Wherever a method is named below, the value is a machine-learned estimate of what it would give, not a calculation or measurement. Some random noise has been added.

ML-HSE | the W interstitial held at a complex of one vacancy and three Ge on adjoining lattice sites in diamond cubic Si (Fd-3m) | neutral-interstitial binding energy | about 3.3 eV
In the case of Ru(i)–Mn(i) in Si-I, the binding energy E_b (positive = bound) for neutral defects from ML-HSE is about 1.4 eV.
Note that the ML-HSE binding energy (positive if they attract) (between neutral defects) for Na_i–Cl_i in Ge is 0.9 eV.
Note on Bi on Si's site next to Na on Si's site in diamond cubic Si (Fd-3m): pair binding energy for neutral defects (energy cost of separating the pair) with ML-HSE is about 2.0 eV.
If you need the incremental interstitial binding energy for Au at an interstitial site bound to a vacancy whose nearest neighbours include two Te in Si-I (remark: all defects neutral), ML-HSE gives 4.3 eV.
